Properties predicted by machine learning for materials that may not exist (not first-principles results).

ML-DFT-HSE06 gives the (001) surface of NbO(VO4) in P4/n (from the bulk band edges) an IP of 9.6 eV.
ML-r²SCAN+U+rVV10 gives Cr5P5Br9Cl6 in P31 a ΔE_f of -0.9 eV/atom.
ML-r²SCAN+rVV10 with HSE06 band edges gives 1L Bi2Se3 contacted by Cu(100) (remark: this method failed a lab check) an electron Schottky barrier of -0.8 eV.
ML-r²SCAN+rVV10 gives the sodium protactinium sulfide Na3PaS4 in Cmmm an effective hole mass of 1.7 m_e.
ML-BEEF-vdW, on RPBE's structures gives the (10-10) facet of intermetallic ScMoBe4 in P6_3/mmc an adsorption energy ΔE_ads of OH calculated with the BEEF-vdW functional of -2.2 eV.
ML-DFT-r2SCAN gives ZrPd3 on 4H-SiC(000-1) a γ_int of 1.5 J/m2.
ML-r²SCAN, averaged at 300 K, over all directions predicts that Ba3HfAlAgS7 in Amm2 has an average hole effective mass of 1.2 m_e.
ML-DFT-r2SCAN gives Dy2Zn2In in Cmmm a shear modulus G of 39 GPa.